ML estimates for materials that may not exist (not calculations).

KMgF₃ (110) deposited on SrF₂ (110); ML-r²SCAN+rVV10; shortest distance across: 2.16 Å
Si₂N₂O (110) deposited on TiIr₃ (100), lattice match 4; ML-r²SCAN+rVV10; shortest distance across: 1.96 Å
PtO₂ (100) deposited on Cu₂ZnSiTe₄ (001); ML-r²SCAN+rVV10; shortest distance across: 1.86 Å
Y₂C₃ (110) deposited on ScAlO₃ (100); ML-r²SCAN+rVV10; shortest distance across: 2.14 Å